Estimates from a network trained on simulations for materials that may not exist (not first-principles results):

TiSc2CrO6 (P21/c) | ML-HSE06 | estimated bandgap energy: 2.14 eV
Y-Cu-Sn compound Y$_4$CuSn$_8$ (#25), neutral V$_\text{Y}$, Y-rich limit | ML-r2SCAN | formation energy E$_f$: 3.31 eV
amorphous 60.6ZnO–15.2Ga$_2$O$_3$–18.2WO$_3$–6.1In$_2$O$_3$ (mol%) | ML-r2SCAN (remark: a learned potential made the glass) | static dielectric constant: 13.4
monolayer MoSSe (S side down) on Cd(0001) | ML-r2SCAN+rVV10 | W$_{ad}$ (unrelaxed): 0.51 J/m^2
amorphous 72.6SiO$_2$–19.1K$_2$O–5.1P$_2$O$_5$–3.2Na$_2$O (mol%) | ML-r2SCAN+rVV10 (remark: a learned potential made the glass) | formation energy per atom: -2.77 eV atom⁻¹
Ni$_6$O$_7$ (nickel oxide) (#70), (001) surface, from the bulk band edges | ML-HSE06 | valence band maximum below the vacuum level: 6.17 eV
hafnium metal (Hf) (#194), dilute Sn impurity | ML-r2SCAN | solution energy E$_{sol}$ (elemental solute reference): -0.83 eV
Al$_2$O$_3$ covered by crystalline Ta$_3$WN$_4$ | ML-r2SCAN (remark: a learned potential made the glass; this method failed a lab check) | effective workfunction Φ$_{eff}$: 5.01 eV
K$_2$Cd$_2$Te$_2$S (#12) | ML-r2SCAN+rVV10 | electron effective mass: 0.256 m0
KC$_2$N$_2$I (#12), neutral V$_\text{N}$, N-rich limit | ML-r2SCAN | formation energy E$_f$: 2.44 eV
Ta-Rh-Fe compound TaRhFe$_4$ (#8) | ML-r2SCAN | estimated bandgap energy: 0.00 eV
Sr$_3$SnO(100) (Pm$\bar{3}$m) contact on AlN(11$\bar{2}$0) (P6$_3$mc) | ML-r2SCAN+rVV10 with HSE06 band edges (remark: this method failed a lab check) | electron Schottky barrier: 2.21 eV
Ca3Ru (F-43m) | ML-r2SCAN | Drude plasma frequency: 2.18 eV
Pnma Ca2Sn(100) on Pnma GeS(001) | ML-r2SCAN+rVV10 with HSE06 band edges | valence-band offset (film minus the substrate): 0.92 eV
Ir$_3$Ge$_2$Ti (#14) | ML-LDA | compression modulus: 237 GPa
PtHf29N40 (P1), (100) surface | ML-r2SCAN | surface energy per unit area: 1.68 J/m^2
CsZnBrCl$_2$ (#62) | ML-r2SCAN+rVV10 | electron effective mass: 0.44 m0
Zn2TeSe (R3m), I on Se's site | an ML model of the study of a defect (r2SCAN+rVV10, against HSE06's band edges) (remark: further charges may be stable) | mid-gap defect formation energy in the most favourable chemical-potential limit: 0.68 eV
Ba2Te3O8 (C2/c) | ML-r2SCAN | electron effective mass: 2.49 m0
a-H$_{30}$Si$_{24}$N$_{19}$B$_{27}$ (ρ = 2.153 g/cm³) | ML-r2SCAN+rVV10 (remark: a learned potential made the glass) | Young's modulus (Y): 120 GPa
CoInGe (Pnma) | ML-r2SCAN | compression modulus: 99 GPa
Zr-Pd compound ZrPd$_3$ (#63), (010) surface | ML-r2SCAN+D4 | surface energy per unit area: 1.94 J/m^2
monolayer WSSe (S side down)/Ni(110) interface | ML-r2SCAN+rVV10 with HSE06 band edges (remark: this method failed a lab check) | electron Schottky barrier: 0.67 eV
Ca$_4$Nb$_2$WO$_{12}$ (calcium niobium tungsten oxide) (#15) | ML-r2SCAN | shear modulus: 72 GPa